Formula & Method & Remark & Work of separation [J m⁻²] \\
\hline
cubic Ca (100) deposited on cubic TaN (100), fit 2 & ML-r2SCAN+rVV10 & this method failed a lab check & 1.4 \\